Machine-learning estimates, not calculations

1. 4H-carborundum in P63mc, Al-for-Si substitution paired with an Al-for-Si substitution: surrogate HSE06 pair binding energy for Al_Si′ + Al_Si′ -> (Al_Si–Al_Si)′′ (isolated defects minus complex) -0.52 eV